{"compound": "cubic Ni4SnSr", "space_group": "F-43m", "method": "ML-r2SCAN", "free-carrier plasma frequency [eV]": 2.98}
{"compound": "PbSn0.75Hf0.25O3/SrHfO3 heterojunction grown on KTaO3(001)", "method": "an ML model of a dielectric-dependent hybrid + spin-orbit coupling", "remark": "this method failed a lab check", "conduction-band edge of SrHfO3 above that of PbHf0.25Sn0.75O3 [eV]": 2.16}
{"compound": "P3121 BaZnO2(10-10) on F-43m AlAs(110)", "method": "ML-r2SCAN+rVV10", "remark": "this method failed a lab check", "work of separation per unit area [J/m2]": 1.83}
{"compound": "amorphous (Al2O3)0.426(Nb2O5)0.189(TiO2)0.361(Ta2O5)0.025", "method": "ML-r2SCAN", "remark": "a learned potential made the glass", "static relative permittivity": 15.8}
{"compound": "TmAu(110) covered by BiSe2(10-1)", "method": "ML-r2SCAN+rVV10", "remark": "this method failed a lab check", "work of separation per unit area [J/m2]": 2.35}
{"compound": "orthorhombic Al2InSb3", "space_group": "Imm2", "method": "ML-r2SCAN and r2SCAN+rVV10", "static k value": 12.8}
{"compound": "tetragonal Ga6La4MgRh8Si", "space_group": "P4/mmm", "method": "ML-r2SCAN", "bulk modulus [GPa]": 115}
{"compound": "Zn2GeTe2S2", "space_group": "P1", "method": "ML-r2SCAN+rVV10 and PBEsol+U", "ε_inf": 8.7}
{"compound": "Ag7PbF12", "space_group": "Cm", "method": "ML-r2SCAN", "heat of formation [eV/atom]": -1.42}
{"compound": "hexagonal Al12MgO19", "space_group": "P6_3/mmc", "method": "ML-r2SCAN", "heat of formation [eV/atom]": -3.27}
{"compound": "SrO(100) on a RbTbS2(10-14) substrate", "method": "ML-r2SCAN+rVV10 with HSE06 band edges", "remark": "4f levels left out", "valence-band edge of SrO above that of RbTbS2 [eV]": -0.97}
{"compound": "amorphous Al2O3–Rh interface, interfacial oxygen 2 nm⁻²", "method": "ML-r2SCAN", "remark": "a learned potential made the glass; this method failed a lab check", "effective work function of the metal on the dielectric [eV]": 5.27}
{"compound": "FePaGe2O8", "space_group": "I-4m2", "system": "Fe and O on each other's sites, charge: 0", "method": "ML-r2SCAN+U", "energy cost of swapping two nearby atoms [eV]": 5.55}
{"compound": "trigonal NiO6Rb2Te", "space_group": "P-3m1", "method": "ML-HSE06", "estimated band-gap energy [eV]": 3.54}
{"compound": "tetragonal PbTiO3(100) covered by NdZn(110)", "method": "ML-r2SCAN+rVV10", "remark": "this method failed a lab check", "work of separation per unit area [J/m2]": 2.27}
{"compound": "cubic BiCCa3", "space_group": "Pm-3m", "system": "vacancy-mediated Ca self-diffusion, ion charge: 2, path: the easiest", "method": "ML-r2SCAN on a learned potential's paths", "activation energy for migration [eV]": 0.67}